Machine-learning estimates, not calculations

ML-predicted r²SCAN predicts that Mg migration by the interstitial mechanism in ZrO2 (P42/nmc) (tetragonal, charge +2) has a migration barrier of 2.12 eV.